Estimated by a model fitted to DFT

{"compound": "hexagonal Dy(0001)/cubic FeSi(100) interface", "method": "ML-estimated r2SCAN+rVV10", "remark": "this method failed a lab check: work of separation", "work of separation [J/m²]": 3.8}
{"compound": "RuAl(110) bonded to α-cristobalite-type SiO2(101)", "method": "ML-estimated r2SCAN+rVV10", "remark": "this method failed a lab check: a work of adhesion's change between two substrates", "work of separation [J/m²]": 0.4}
{"compound": "bcc Cr(100)/orthorhombic CsCuO(110) interface", "method": "ML-estimated r2SCAN+rVV10", "remark": "this method failed a lab check: work of separation", "work of separation [J/m²]": 0.3}
{"compound": "Fe(110) bonded to YTaO4(010)", "method": "ML-estimated r2SCAN+rVV10", "remark": "this method failed a lab check: a work of adhesion's change between two substrates", "work of separation [J/m²]": 1.1}